{"formula": "Li2Mo3Se4(10-10) slab", "sg": "R-3, rhombohedral", "xc": "ML-r2SCAN meta-GGA", "surface energy [J/m²]": 0.46}
{"formula": "Cs2InBi", "sg": "Fm-3m", "case": "(110) surface", "xc": "ML-r²SCAN+rVV10", "surface energy [J/m²]": 0.29}
{"formula": "HfCoNiAl", "sg": "F-43m", "case": "(110) surface", "xc": "ML-r2SCAN meta-GGA", "surface energy [J/m²]": 2.21}
{"formula": "K7O2(PO4)", "sg": "P21, monoclinic", "case": "(100)-oriented surface", "xc": "ML-r2SCAN meta-GGA", "surface energy [J/m²]": 0.30}
{"formula": "ZnIr3Ga2(001) slab", "sg": "P4/mmm, tetragonal", "xc": "ML-r2SCAN meta-GGA", "surface energy [J/m²]": 2.00}
{"formula": "Zn2In2Ni4Ge3(100) slab", "sg": "Fm-3m, cubic", "xc": "ML-r2SCAN meta-GGA", "surface energy [J/m²]": 1.13}
{"formula": "BiY(BO3)2", "sg": "P1", "case": "(100) surface", "xc": "ML-r2SCAN meta-GGA", "surface energy [J/m²]": 0.75}
{"formula": "K3IO5(001) slab", "sg": "P4/nmm, tetragonal", "xc": "ML-r²SCAN+rVV10", "surface energy [J/m²]": 0.47}